Rough figures, taken from calculations and perturbed at random

approximate HSE predicts that Al on Ge's site next to Y on Ge's site in alpha-quartz GeO2 (space group P3121) (remark: Al_Ge–Y_Ge can rearrange into a lower defect; Y_Ge can rearrange into a lower defect) has an association energy for Al<sub>Ge</sub><sup>0</sup> + Y<sub>Ge</sub><sup>0</sup> → (Al<sub>Ge</sub>-Y<sub>Ge</sub>)<sup>0</sup> (positive if bound) of 1.95 eV.

approximate r²SCAN gives Pd interstitial migration in rhombohedral LiTaO<sub>3</sub> (neutral charge state) (remark: In r2SCAN a form with the displaced host atom further from the guest, or the host further rearranged, lies up to 0.4 eV below the lowest compact form) a barrier to migration along the (0 0 1) plane of 0.68 eV.

approximate HSE gives a vacancy–B defect pair (VMg–BMg) in B1 MgO (remark: at or just beyond a band edge in HSE06) a charge-state transition level (-/3-) under the CBM of -0.4 eV.

approximate r²SCAN predicts that V<sub>Zn</sub>-mediated Sc<sub>Zn</sub> diffusion in wurtzite ZnO (1- charge state) has a barrier to migration along the (0 0 1) plane of 1.11 eV.

approximate HSE gives an O–C defect pair (O<sub>i</sub>–C<sub>Si</sub>) in beta-Si<sub>3</sub>N<sub>4</sub> (remark: C_Si–O_i(+2) can rearrange into a lower defect; C_Si–O_i(0) can rearrange into a lower defect; C_Si–O_i can rearrange into a lower defect; the host may rearrange around C_Si–O_i(+2)) a charge-state transition level (2+/0) referenced to the VBM of -0.53 eV.

approximate HSE gives a Be–Al defect pair (BeSi–AlSi) in 4H-SiC (space group P6<sub>3</sub>mc) an association energy for Al<sub>Si</sub><sup>-</sup> + Be<sub>Si</sub><sup>-</sup> → (Al<sub>Si</sub>-Be<sub>Si</sub>)<sup>2-</sup> (positive if bound) of -0.37 eV.

approximate HSE gives a Sn–Be defect pair (SnC–BeC) in diamond (C) an association energy for Be<sub>C</sub><sup>2-</sup> + Sn<sub>C</sub><sup>0</sup> → (Be<sub>C</sub>-Sn<sub>C</sub>)<sup>2-</sup> (positive if bound) of -1.36 eV.

approximate HSE predicts that Sc on Hf's site next to interstitial H in HfO2 (space group Pca21) has an association energy for Sc<sub>Hf</sub><sup>0</sup> + H<sub>i</sub><sup>+</sup> → (Sc<sub>Hf</sub>-H<sub>i</sub>)<sup>+</sup> (positive if bound) of 0.12 eV.

approximate HSE predicts that a Si–Cl defect pair (SiZr–ClO) in baddeleyite (ZrO<sub>2</sub>) (remark: the host may rearrange around Cl_O–Si_Zr(+3)) has a charge-state transition level (3+/+) referenced to the VBM of 0.74 eV.

approximate r²SCAN predicts that V<sub>As</sub>-mediated N<sub>As</sub> diffusion in zinc-blende AlAs (1- charge state) has a migration barrier for 3D percolation of 2.26 eV.

approximate HSE predicts that a H–Ta defect pair (H<sub>i</sub>–Ta<sub>Hf</sub>) in ordered Hf<sub>0.5</sub>Zr<sub>0.5</sub>O<sub>2</sub> (space group Pc) (ordered alloy) (remark: some electrons of Ta_Hf–H_i(-3) may be the host's own) has a charge-state transition level (2-/3-) referenced to the VBM of 4.77 eV.

approximate HSE gives F on O's site next to a vacancy of O in cubic Y2O3 (space group Ia-3) (remark: F_O–v_O(-1) has rearranged away from the named sites) a charge-state transition level (0/-) referenced to the VBM of 5.15 eV.

approximate r²SCAN gives Si migration by the vacancy mechanism in Ge (space group Fd-3m) (diamond-cubic, on Ge's site, paired with a vacancy of Ge, charge -2, unpaired electrons: 2) (remark: The lowest form has the vacancy as far from the guest as the definition allows, so they may repel, and be kept together only by the definition; At the lowest form or the saddle a carrier is only weakly bound, and spreads over much of the supercell; If the spin changes on the way, to 0 unpaired electrons, the barrier in r2SCAN could be as low as 0.39 eV; If the spin changes on the way, to 0 unpaired electrons, the barrier in HSE06 could be as low as 0.41 eV) a migration barrier for 3D percolation of 0.18 eV.

approximate HSE predicts that a vacancy of Ge next to a vacancy of Ge in zinc-blende SiGe (space group F-43m) (an ordered alloy) (remark: v_Ge–v_Ge(0) can rearrange into a lower defect; v_Ge–v_Ge(-1) can rearrange into a lower defect) has a charge-state transition level (0/-) referenced to the VBM of 0.11 eV.

approximate HSE predicts that a Mg–Mg defect pair (MgAl–MgAl) in rhombohedral LaAlO<sub>3</sub> (space group R-3c) (remark: the host may rearrange around Mg_Al–Mg_Al(0)) has a charge-state transition level (0/2-) referenced to the VBM of 1.34 eV.

approximate HSE gives Co interstitial migration in zinc-blende ZnS (1+ charge state, unpaired electrons: 2) a migration barrier for 3D percolation of 0.54 eV.

approximate r²SCAN gives P interstitial migration in ordered crystalline InGaZnO<sub>4</sub> (5+ charge state) (remark: In r2SCAN a form with the displaced host atom further from the guest, or the host further rearranged, lies up to 0.3 eV below the lowest compact form) a migration barrier along [0 1 0] of 2.71 eV.

approximate HSE predicts that Mg on B's site next to O on N's site in BN (space group F-43m) (remark: at or just beyond a band edge in HSE06) has a charge-state transition level (0/2-) referenced to the VBM of 6.26 eV.

approximate r²SCAN gives V<sub>Nb</sub>-mediated Al<sub>Nb</sub> diffusion in bcc Nb a migration barrier for 3D percolation of 0.55 eV.

approximate HSE gives a Mg–La defect pair (MgAl–LaAl) in alpha-Al<sub>2</sub>O<sub>3</sub> (remark: the host may rearrange around La_Al–Mg_Al(+1)) an association energy for La<sub>Al</sub><sup>+</sup> + Mg<sub>Al</sub><sup>0</sup> → (La<sub>Al</sub>-Mg<sub>Al</sub>)<sup>+</sup> (positive if bound) of 0.05 eV.

approximate r²SCAN predicts that V<sub>Ga</sub>-mediated Fe<sub>Ga</sub> diffusion in zinc-blende GaSb (3- charge state, unpaired electrons: 5) has a migration barrier for 3D percolation of 1.64 eV.

approximate HSE gives a vacancy of W next to interstitial H in 2H-WS2 (space group P63/mmc) a charge-state transition level (0/-) referenced to the VBM of -0.18 eV.

approximate HSE gives a Be–Mg defect pair (Be<sub>i</sub>–Mg<sub>Ga</sub>) in alpha-GaN an association energy for E<sub>F</sub> at midgap (positive if bound) of 1.31 eV.

approximate HSE gives a N–Li defect pair (NO–LiGa) in beta-Ga<sub>2</sub>O<sub>3</sub> (remark: Li_Ga–N_O(+5) has rearranged away from the named sites; the host may rearrange around Li_Ga–N_O(+5); Li_Ga–N_O(+5) may not be converged) a charge-state transition level (5+/3+) referenced to the VBM of 0.92 eV.